# Estimates from a network trained on simulations for possibly hypothetical materials

We ran ML-r2SCAN+rVV10 on a film of orthorhombic Cu2GeTe3(010) on cubic GeTe(110) (remark: this method failed a lab check) and found that its work per unit area to separate the interface into two free surfaces is 0.55 J/m^2.